triclinic B1 Ga3 In4 O16 Sr4 [P-1] was studied in ML-DFT (r2SCAN) (remark: without LO-TO splitting), where its highest phonon wavenumber at q = 0 (without LO–TO splitting) equals 985 cm⁻¹. Within ML-DFT (r2SCAN), monoclinic Al1 Ca1 F7 Sr1 [P2/c] (remark: without LO-TO splitting) is found to have a highest phonon wavenumber at q = 0 (without LO–TO splitting) of 663 cm⁻¹. monoclinic Cr2 H1 K1 O9 P2 [P2_1] was studied in ML-r²SCAN+U (remark: without LO-TO splitting), where its highest phonon wavenumber at q = 0 (without LO–TO splitting) equals 2910 cm⁻¹. Within ML-r²SCANh, trigonal O6 Ra3 Sc2 [P-31m] (remark: without LO-TO splitting) is found to have a highest phonon wavenumber at q = 0 (without LO–TO splitting) of 646 cm⁻¹.